Surrogate-model predictions

Within surrogate r2SCAN+rVV10, the V₂AlC (0001)/RbTbSe₂ (112̄0) interface (remark: this method failed a lab check: work of separation) is found to have a work of interfacial separation of 1.8 J m-2. the NbIr₃ (110)/monoclinic Al₂O₃ (100) interface was studied in surrogate r2SCAN+rVV10 (remark: this method failed a lab check: work of separation), where its work of interfacial separation equals 1.4 J m-2. Within surrogate r2SCAN+rVV10, the ErSb (100)/Ni (100) interface is found to have a work of interfacial separation of 2.6 J m-2. P4/nmm CaHCl(001) on Immm Na2PtO2(001) was studied in surrogate r2SCAN+rVV10, where its work of interfacial separation equals 0.2 J m-2. Within surrogate r2SCAN+rVV10, the ZrGe (001)/Tm (101̄1) interface is found to have a work of interfacial separation of 2.7 J m-2. Within surrogate r2SCAN+rVV10, the HfSi₂ (101)–Sr (111) interface (remark: this method has passed no lab check, and failed one on pairs that react) is found to have a work of separation (WoS) of 1.8 J m-2. Within surrogate r2SCAN+rVV10, the Ni₂Si (100)/HfH₂ (101) interface is found to have a work of interfacial separation of 3.1 J m-2. the Cr₅B₃ (001)/Zr₅Al₃C (101̄0) interface was studied in surrogate r2SCAN+rVV10, where its work of interfacial separation equals 4.6 J m-2. the Ac₂O₃ (0001)/RbBr (100) interface was studied in surrogate r2SCAN+rVV10, where its work of interfacial separation equals 0.4 J m-2. the Ru (0001)/NiSb (101̄1) interface was studied in surrogate r2SCAN+rVV10, where its work of interfacial separation equals 3.2 J m-2. Within surrogate r2SCAN+rVV10, the ScSb (100)/BaPbO₃ (121) interface (remark: this method failed a lab check: work of separation) is found to have a work of interfacial separation of 2.6 J m-2. the β-silicon nitride-type Si₃N₄ (0001)–Os (0001) interface was studied in surrogate r2SCAN+rVV10 (remark: this method failed its lab check), where its work of separation (WoS) equals 2.9 J m-2. Within surrogate r2SCAN+rVV10, the NbB₂ (112̄0)/PtCoO₂ (0001) interface is found to have a work of interfacial separation of 6.2 J m-2. Within surrogate r2SCAN+rVV10, the ZrC (100)/KNdTe₂ (101̄4) interface (remark: this method failed a lab check: work of separation) is found to have a work of interfacial separation of 0.7 J m-2. the cubic CuI (110)/BaAgSb (101̄0) interface was studied in surrogate r2SCAN+rVV10, where its work of interfacial separation equals 0.5 J m-2. Within surrogate r2SCAN+rVV10, the RhTe (101̄0)/GaF₃ (101̄4) interface (remark: this method failed a lab check: work of separation) is found to have a work of interfacial separation of 0.4 J m-2.